compound	symmetry	functional	result
LaY2CuAu4	Pmm2	ML-DFT-r2SCAN	rms band velocity at the Fermi level 4.80 ×10⁵ m/s
RaVGeAu₂S₅	P2₁/c, No. 14	ML-r2SCAN+rVV10	bulk modulus under hydrostatic loading 34 GPa